Machine-learning estimates, not calculations

When Cmcm YGe(001) on Fm-3m Ni(111) is calculated with ML-r²SCAN+rVV10, the work of separation is 2.94 J/m².
We ran ML-r²SCAN+rVV10 on Y(0001) on V-ended V2AlC(0001) (211 MAX structure) (remark: this method has passed no lab check, and failed one on pairs that react) and found that its work of separation is 3.2 J/m².
We ran ML-r²SCAN+rVV10 on cubic LaZn(100) grown on tetragonal HgCdTe₂(100) [zincblende (110)] (remark: this method failed a lab check: work of separation) and found that its work of separation is 2.11 J/m².
When trigonal SrZn₂As₂(101̄1) grown on rhombohedral Sr₂NI(101̄1) is calculated with ML-r²SCAN+rVV10, the work of separation is 0.48 J/m².
When Pnnm CuSe2(101) on Pm-3m AuZn(110) is calculated with ML-r²SCAN+rVV10, the work of separation is 0.97 J/m².
We ran ML-r²SCAN+rVV10 on P63/mmc Nb2AlC(0001) on Pm-3m YbHg(100) and found that its work of separation is 3.08 J/m².
When rhombohedral RbHoSe₂(0001) grown on cubic GaAs(110) is calculated with ML-r²SCAN+rVV10, the work of separation is 0.19 J/m².
We ran ML-r²SCAN+rVV10 on P63/mmc ScTe(10-11) on P63/mmc Ru(10-11) and found that its work of separation is 3.64 J/m².